A machine-learned model estimated all of the following values to approximate the stated functional; they are not calculations or measurements. Some random noise has been added.

Evaluating the interfacial dopant segregation energy for the Li interstitial where Zr meets Si(111) (remark: an idealized interface) with ML-predicted r2SCAN gives -0.37 eV.
The relaxed work of separation for Os(0001) on C-ended WC(0001) (tungsten carbide structure) with 3.4 Cl atoms per square nanometre between them (remark: not checked against measurements), according to ML-predicted r2SCAN, is 1.56 J/m².
For a single vanadium interstitial in the first coordination shell of the Sc-on-Zn substitution in ZnTe (F-43m), ML-predicted HSE06 gives the association energy (energy released on pairing, with all species neutral) as 0.90 eV.
Applied to an interstitial Ni atom where BeAu (relaxed from COD 1510595) meets Si(111) (remark: an idealized interface), ML-predicted r2SCAN gives the segregation energy (final minus initial energy as the dopant leaves the semiconductor interior for the best interface site) as -0.6 eV.
With the ML-predicted r2SCAN functional, the relaxed film-substrate work of separation for the Rh(001)/orthorhombic perovskite-type LaScO3(100) interface with an amount of O equivalent to 0.67 ML (remark: not checked against measurements) works out to about 1.50 J/m2.
Q: What is the ML-predicted r2SCAN bulk-to-interface transfer energy (dopant energy at the best interface site minus that in the semiconductor) for an interface between Cr3Si (A15) and SiGe(110) containing an interstitial vanadium atom (remark: an idealized interface)? A: -3.1 eV.
Here the relaxed adhesion energy (work per area to split the interface, minimized over which surface keeps the impurity) for Ca(111) on aluminium diboride-type ScB2(10-11) with F at an areal density of 8.8 nm^-2 trapped beneath the film (remark: this method has passed no lab check, and failed one on pairs that react) is given by ML-predicted r2SCAN+rVV10 as 1.64 J/m2.
At the ML-predicted r2SCAN level, the work of separation (relaxed, with the impurity staying on whichever surface gives the lower energy) for Ru(0001) on O-ended delafossite-type PdCoO2(0001) with N at an areal density of 2.1 nm^-2 between them (remark: not checked against measurements) is 2.38 J/m².
For the pair binding energy (neutral charge states, negative if unbound) of wurtzite AlN containing Ta on the Al sublattice and As substituting for N as nearest neighbours, ML-predicted HSE06 yields about 0.0 eV.
For the work of separation of Au(111)/Nb-ended NbB2(0001) (aluminium diboride structure) with 1/2 ML of Si between film and substrate (remark: this method has passed no lab check, and failed one on pairs that react), ML-predicted r2SCAN+rVV10 yields 3.1 J/m².
Method: ML-predicted r2SCAN; property: segregation energy (energy change on moving the dopant from inside the semiconductor to its most stable interface site); structure: N on the Si sublattice at the interface that Si(001) forms with Cd (remark: an idealized interface); value: about -1.9 eV.
Evaluating the attachment energy (one extra neutral interstitial joining a neutral cluster, positive if bound) for the defect in Si made by adding the Li_i defect to a single GaV defect with ML-predicted HSE06 gives 1.5 eV.
Turning to a pair of adjacent defects in zinc-blende GaP comprising a single Li interstitial and interstitial Au, the ML-predicted HSE06 neutral-pair binding energy (positive when the pair is more stable than its separate neutral parts) amounts to 1.6 eV.
Turning to the Ru_i defect at the plane of contact between VGe2 (CrSi2 type) and Si(110) (remark: an idealized interface), the ML-predicted r2SCAN bulk-to-interface transfer energy (dopant energy at the best interface site minus that in the semiconductor) amounts to about -2.1 eV.
